Fe1 Ir1 Pd1 Rh1(110) surface (space group P4mm) | ML-RPBE | H adsorption energy (RPBE) -0.4 eV
GdCuCr4S8 (space group F-43m), (511) surface | ML-r2SCAN | r²SCAN adsorption energy of OH -0.5 eV